Estimates, from a fitted model

Columns: ML-estimated bandgap [eV]; ML-estimated bulk modulus B [GPa]; ML-estimated formation enthalpy [eV/atom]
Ba3AlS3.68Se0.32Cl: 3.83, 42, -2.27
C0.25As0.75: 0.97, 40, 0.30
EuV2AuO8: 2.44, 90, -2.27
ZrHgS3: 1.82, 45, -1.16
NbTl3Se4: 1.73, 24, -0.58
Rb2TiAl4O9: 4.75, 80, -3.16
PdGeSe4: 1.19, 27, -0.31
Ba0.75Sr0.25F2 [Pnma]: 10.15, 58, -4.19
AlEr0.4Te0.6: 1.00, 58, -0.80
Hg6P4PbBr6: 1.95, 28, -0.44
Zn3Se0.2N1.8: 1.52, 140, -0.18
SrLa2ZnO5: 4.75, 120, -3.19
Ce5Eu2O9: 1.94, 110, -3.64
Zn0.44Co0.56O: 2.74, 170, -1.49
Rb0.1Cs1.9P2PdSe6: 1.64, 14, -0.70
GeYbNaSe3: 1.42, 36, -1.23